Estimated by a model fitted to DFT

At the estimated r2SCAN+rVV10 level, P4/mmm MnPt(110) on Pm-3n Mo3Si(110) shows a work per unit area to separate the interface into two free surfaces of 4.14 J m-2.
According to estimated r2SCAN+rVV10, P4/mmm FeNi (101) deposited on I4/mcm Cr<sub>5</sub>B<sub>3</sub> (112) has a work per unit area to separate the interface into two free surfaces of 4.87 J m-2.
At the estimated r2SCAN+rVV10 level, Pb (001) deposited on Ta-ended Ta<sub>2</sub>N (10−11) (remark: this method has passed no lab check, and failed one on pairs that react) shows a reversible work per unit area to separate the interface into two free surfaces of 2.7 J m-2.
According to estimated r2SCAN+rVV10, R3m KNO<sub>3</sub> (11-20) deposited on P3<sub>1</sub>21 AlPO<sub>4</sub> (0001) has a work per unit area to separate the interface into two free surfaces of 0.8 J m-2.